Machine-learning estimates, not calculations

Within ML-HSE06, Lu on Hf's site next to a vacancy of Zr in HfZrO4 (Pc) (an ordered alloy) (remark: shallow levels aren't counted) is found to have a +1/0 thermodynamic level below the CBM of 4.84 eV.

Li at a site normally held by Ti in the first coordination shell of Y occupying one Ti site in anatase TiO2 (I41/amd) was studied in surrogate HSE06 (remark: shallow levels aren't counted), where its +1/0 thermodynamic level below the CBM equals 2.71 eV.

Within ML-estimated HSE06, the Be_i-Co_i pair in bixbyite In2O3 (remark: shallow levels aren't counted) is found to have a +3/+1 transition level relative to the CBM (downward) of 0.18 eV.

Within ML-HSE06, the Sb_Ga substitutional defect paired with one Be atom in an interstitial position at nearest-neighbour distance in cubic GaAs (remark: shallow levels aren't counted) is found to have a +2/+1 thermodynamic level below the CBM of 0.02 eV.

Within estimated HSE06, a F atom at an interstitial site beside an I_O substitution in monoclinic HfO2 (remark: shallow levels aren't counted) is found to have a +6/+4 transition level relative to the CBM (downward) of 5.24 eV.

Within surrogate HSE06, K on Be's site next to a vacancy of Be in wurtzite BeO (remark: shallow levels aren't counted) is found to have a CBM-referenced depth of ε(+2/+1) of 9.2 eV.

Within surrogate HSE06, Ca on La's site next to Cd on La's site in rhombohedral LaAlO3 (remark: shallow levels aren't counted) is found to have an energy of the +2/+1 transition below the conduction band bottom of 5.25 eV.

Within surrogate HSE06, P at a site normally held by Te as a nearest neighbour of C occupying one Te site in zinc-blende CdTe (F-43m) (remark: shallow levels aren't counted) is found to have a E_C − ε(-1/-3) of 0.68 eV.

Interstitial Ga next to interstitial Mn in wurtzite GaN was studied in ML-predicted HSE06 (remark: shallow levels aren't counted), where its transition level below conduction band (+1/0) equals 0.18 eV.

The nearest-neighbour configuration of the Be_Sn substitutional defect and Nb substituting for Sn in rutile SnO2 (P42/mnm) was studied in ML-HSE06 (remark: shallow levels aren't counted), where its E_C − ε(0/-1) equals 1.85 eV.

P at a site normally held by Ge as a nearest neighbour of interstitial N in germanium was studied in ML-predicted HSE06 (remark: shallow levels aren't counted), where its transition level below conduction band (+1/0) equals 0.7 eV.